| Crystal | Functional | Remark | Conduction band offset E_c(Si0.4375Ge0.5625) − E_c(Si0.71875Ge0.15625Sn0.125) [eV] |
|---|---|---|---|
| Si0.71875Ge0.15625Sn0.125/Si0.4375Ge0.5625 on GaAs0.75P0.25(001) | ML-HSE06 + SOC | this method failed a lab check | 0.13 |